Estimated by a model fitted to DFT

With ML-HSE06, we obtain for a single Mg atom replacing In with O at an interstitial site as its nearest neighbour in bixbyite In2O3 (Ia-3) (remark: shallow levels aren't counted) a E_C − ε(0/-1) of 0.89 eV.
With ML-estimated r2SCAN, we obtain for C substituting Te and migrating via a Te vacancy with charge -2 in ZnTe (zinc-blende) an activation energy for migration of 2.09 eV.
With surrogate HSE06, we obtain for Be on W's site next to interstitial F in 2H-WSe2 a binding energy (positive if they attract) (Be_W(0) + F_i(-1) → Be_W–F_i(-1)) of 0.65 eV.
With ML-HSE06, we obtain for a complex of substitutional Al on the Si sublattice and substitutional Ga on the N sublattice in orthorhombic Si2N2O a pair binding energy (Al_Si(0) + Ga_N(+1) → Al_Si–Ga_N(+1)) of 2.27 eV.
With ML-predicted HSE06, we obtain for B substituting for Zr immediately neighbouring the H_i defect in m-ZrO2 (remark: shallow levels aren't counted) a transition level above valence band (+2/+1) of 0.57 eV.
Calculations on the interstitial Mo atom [+2] in wurtzite ZnO with surrogate r2SCAN yield an activation energy for migration of 1 eV.
Calculations on a nearest-neighbor pair of a C interstitial and a Be atom occupying an Al site in theta-Al2O3 with ML-estimated HSE06 (remark: shallow levels aren't counted) yield a ε(-2/-3) measured down from the conduction band edge of 0.74 eV.
With estimated HSE06, we obtain for the Br_O-Sn_Zn pair in InGaZnO4 (P2/m) (an ordered alloy) a pair binding energy at total charge +1 of -0.38 eV.